Estimates from a network trained on simulations for materials that may not exist (not calculations)

At the ML-DFT (r2SCAN) level, B and Co on each other's sites in UCo2B6 in Immm (charge: 0) shows a formation energy of a pair of neighbouring anti-site defects of 3.9 eV.
According to ML-DFT (r2SCAN), the Sn–Ag antisite pair in CaAg₂Sn in Pmmn (charge: 0) has a formation energy of a pair of neighbouring anti-site defects of 0.7 eV.
According to ML-r²SCAN+rVV10, the As–Cu antisite pair in CsRbCuAs in P2₁/m (charge: 0) has a formation energy of a pair of neighbouring anti-site defects of 1.8 eV.
At the ML-DFT (r2SCAN) level, the Fe–Ni antisite pair in Fe₄Ni in Pmmn (charge: 0) shows a formation energy of a pair of neighbouring anti-site defects of 0.0 eV.
At the ML-DFT (r2SCAN) level, the Be–Cr antisite pair in Y₃BeCrS₇ in P6₃ (charge: 0) shows a formation energy of a pair of neighbouring anti-site defects of 1.5 eV.
According to ML-DFT (r2SCAN), the In–Ni antisite pair in NiIrIn in P6̄2m (charge: 0) has a formation energy of a pair of neighbouring anti-site defects of 0.9 eV.
At the ML-DFT (r2SCAN) level, Ti and Si on each other's sites in ZrTi3Si4 in Pm (charge: 0) shows a formation energy of a pair of neighbouring anti-site defects of 3.5 eV.
According to ML-DFT (r2SCAN), the Bi–Sc antisite pair in Li₂BiScO₆ in P2₁/c (charge: 0) has a formation energy of a pair of neighbouring anti-site defects of 0.9 eV.
At the ML-DFT (r2SCAN) level, the Rb–V antisite pair in rubidium orthovanadate (Rb₃VO₄) in P2₁3 (charge: 0) shows a formation energy of a pair of neighbouring anti-site defects of 5.1 eV.
According to ML-DFT (r2SCAN), the Ag–In antisite pair in TiAg₃In₁₂ in P2 (charge: 0) has a formation energy of a pair of neighbouring anti-site defects of 0.0 eV.
At the ML-DFT (r2SCAN) level, the Al–Zr antisite pair in CaZrAlC₂N₄ in Cccm (charge: 0) shows a formation energy of a pair of neighbouring anti-site defects of 2.1 eV.
At the ML-DFT (r2SCAN) level, the Ac–La antisite pair in Ac₅La₉Sc₆O₃₀ in P1̄ (charge: 0) shows a formation energy of a pair of neighbouring anti-site defects of -0.1 eV.
According to ML-DFT (r2SCAN), the Cd–Mg antisite pair in CdMgSi₂As₄ in I4̄ (charge: 0) has a formation energy of a pair of neighbouring anti-site defects of 0.0 eV.
According to ML-DFT (r2SCAN), Ir and Pd on each other's sites in Al4Zn2Ir2Pd in P-3m1 (charge: 0) has a formation energy of a pair of neighbouring anti-site defects of -0.1 eV.
At the ML-DFT (r2SCAN) level, the Sc–Mg antisite pair in Mg₆ScIn₇Ga₂ in I4/mmm (charge: 0) shows a formation energy of a pair of neighbouring anti-site defects of 0.1 eV.
At the ML-DFT (r2SCAN) level, Rh and Er on each other's sites in Er2RhB6 in Pbam (charge: 0) shows a formation energy of a pair of neighbouring anti-site defects of 5.0 eV.
At the ML-r²SCAN+U level, the In–Mg antisite pair in Mg₂InMoO₆ in P1 (charge: 0) shows a formation energy of a pair of neighbouring anti-site defects of -0.1 eV.
At the ML-r²SCAN+rVV10 level, the Sb–S antisite pair in La₂SbS₅ in P1̄ (charge: 0) shows a formation energy of a pair of neighbouring anti-site defects of 2.4 eV.
At the ML-DFT (r2SCAN) level, the Sb–Tl antisite pair in Na₂TlSb in Fm3̄m (charge: 0) shows a formation energy of a pair of neighbouring anti-site defects of 1.1 eV.
At the ML-DFT (r2SCAN) level, the Cu–Ge antisite pair in La₃CuGeS₇ in P6₃ (charge: 0) shows a formation energy of a pair of neighbouring anti-site defects of 2.7 eV.
According to ML-DFT (r2SCAN), Sb and Am on each other's sites in Mg2Am3Sb3O14 in R-3m (charge: 0) has a formation energy of a pair of neighbouring anti-site defects of 2.2 eV.
According to ML-DFT (r2SCAN), the Mg–Be antisite pair in MgBe₃Se₄ in P4̄3m (charge: 0) has a formation energy of a pair of neighbouring anti-site defects of -0.2 eV.
According to ML-r²SCAN+U, the Ca–V antisite pair in cavoite (CaV₃O₇) (charge: 0) has a formation energy of a pair of neighbouring anti-site defects of 2.0 eV.
At the ML-DFT (r2SCAN) level, the Hf–Si antisite pair in Co₂HfSi in Fm3̄m (charge: 0) shows a formation energy of a pair of neighbouring anti-site defects of 2.7 eV.
At the ML-DFT (r2SCAN) level, the Zr–Gd antisite pair in Gd₃ZrO₇ in P1̄ (charge: 0) shows a formation energy of a pair of neighbouring anti-site defects of 0.1 eV.
At the ML-DFT (r2SCAN) level, Ni and Ga on each other's sites in ErNiGa2 in Cmcm (charge: 0) shows a formation energy of a pair of neighbouring anti-site defects of 1.3 eV.
According to ML-DFT (r2SCAN), the Mn–Ni antisite pair in Mn₂Ni₃Al in C2/m (charge: 0) has a formation energy of a pair of neighbouring anti-site defects of 0.4 eV.
At the ML-r²SCAN+rVV10 level, the Al–In antisite pair in In₃AlAs₄ in P4̄3m (charge: 0) shows a formation energy of a pair of neighbouring anti-site defects of -0.1 eV.
At the ML-DFT (r2SCAN) level, the Ag–Cd antisite pair in Ag₃GaCd₂O₆ in C2/m (charge: 0) shows a formation energy of a pair of neighbouring anti-site defects of 0.8 eV.
At the ML-r²SCAN+rVV10 level, the Cd–Cu antisite pair in CuCdBS₃ in Cc (charge: 0) shows a formation energy of a pair of neighbouring anti-site defects of 0.5 eV.
According to ML-DFT (r2SCAN), the Mg–Ge antisite pair in MnMg₂Ge₂ in P3̄m1 (charge: 0) has a formation energy of a pair of neighbouring anti-site defects of 1.7 eV.
At the ML-DFT (r2SCAN) level, the Sc–In antisite pair in In₃ScN₄ in Cm (charge: 0) shows a formation energy of a pair of neighbouring anti-site defects of -0.1 eV.